Estimated by a model fitted to DFT

{"compound": "L12 NbIr₃(110)/tetragonal Ir₃Si(001)", "method": "surrogate r2SCAN+rVV10", "work of separation [J/m²]": 5.36}